ML estimates for real and hypothetical materials:

ML-hybrid DFT (HSE06) predicts that KTh4Tl7Ag8Se16 (No. 146) has a predicted Eg of 2.01 eV.

ML-hybrid DFT (HSE06) gives Cu2GaS3 (No. 44) a predicted Eg of 0.00 eV.

ML-hybrid DFT (HSE06) predicts that C4H12Cl3CuN2 (No. 15) has a predicted Eg of 4.35 eV.

ML-hybrid DFT (HSE06) gives Pb3Cu2O8 (No. 186) a predicted Eg of 0.96 eV.

ML-hybrid DFT (HSE06) predicts that BaCd2Ga2Te6 (No. 44) has a predicted Eg of 1.50 eV.

ML-hybrid DFT (HSE06) predicts that Be2ZnTe7As3 (Cm) has a predicted Eg of 0.16 eV.

ML-hybrid DFT (HSE06) gives PtSbSe (P21/c) a predicted Eg of 0.03 eV.

ML-hybrid DFT (HSE06) predicts that Ti4SnGeC2 (No. 187) has a predicted Eg of 0.00 eV.

ML-hybrid DFT (HSE06) predicts that Cu6Sn3As2Pd12 (No. 71) has a predicted Eg of 0.00 eV.

an ML model of an optimally tuned hybrid with spin-orbit coupling predicts that GeSiON2 (No. 4) has a predicted Eg of 6.63 eV.

ML-HSE06+D3 predicts that InNHBr (No. 31) has a predicted Eg of 2.56 eV.

ML-hybrid DFT (HSE06) predicts that Li3C12Te (No. 36) has a predicted Eg of 0.00 eV.